Estimates from a network trained on simulations for known or invented materials (not simulated directly).

crystal	space group	system	functional	remark	result
BiAl2Ca5	I4/mcm	vacancy-mediated Al self-diffusion, path: the easiest	ML-r2SCAN on a learned potential's paths	-	Em 1.31 eV
Zn3SiP2Br4	P-4m2	at 300 K	ML-r2SCAN+rVV10	-	lattice contribution to thermal conductivity in the isotopically pure limit 2.02 W/mK
InAlP (In content 12.5%)/In0.1875Al0.8125As0.125P0.875 heterostructure on a (001) AlAs0.5625P0.4375 substrate	-	-	ML-HSE06 + spin-orbit coupling	this method failed a lab check	valence band offset ΔEv (positive if lower in In0.1875Al0.8125As0.125P0.875) -0.08 eV
amorphous Si0.91B0.09O1.081N0.582	-	-	ML-r2SCAN+rVV10	a learned potential made the glass	energy of formation ΔEf -2.16 eV atom⁻¹
Cu(110)–1L WSi2N4 interface	-	-	ML-r2SCAN+rVV10 with HSE06 band edges	this method failed a lab check	electron Schottky barrier 0.46 eV
SiGe (Ge content 93.75%)/AlSb heterostructure on a (001) GaAs substrate	-	-	ML-HSE06 + spin-orbit coupling	this method failed a lab check	conduction band offset ΔEc (positive if lower in Si0.0625Ge0.9375) -0.14 eV
amorphous Sn12In8P68Ge12	-	-	ML-r2SCAN+rVV10	a learned potential made the glass	energy of formation ΔEf -0.06 eV atom⁻¹
C24H24MnN2O8	P-1	-	ML-r2SCAN+rVV10	-	me* 5.4 m0
Co2GeP	P2_1/c	-	ML-r²SCAN	-	ħω_p 1.92 eV
ZnPrPO	R-3m	-	ML-r2SCANh	without LO-TO splitting	highest phonon wavenumber at q = 0 (without LO–TO splitting) 450 cm-1
C17H17BrN2O3	P-1	-	ML-r2SCAN+rVV10	-	enthalpy of formation -0.16 eV atom⁻¹
InSc4O	R-3m	-	ML-r²SCAN	-	predicted band gap 0.00 eV
amorphous 61ZnO-25SiO2-14WO3 (mol%)	-	-	ML-r²SCAN	a learned potential made the glass	static dielectric constant 10.0
Zn3RhSr	C2/m	-	ML-r²SCAN	-	ħω_p 3.69 eV
BeNaP	P4/nmm	Al dopant on a Na site (Al_Na)	ML-r2SCAN with HSE06 band edges	further charges may be stable	E(1+/0) - E_VBM 1.38 eV
amorphous Si92Al8 oxide	-	-	ML-r²SCAN	a learned potential made the glass	per-atom formation energy -2.93 eV atom⁻¹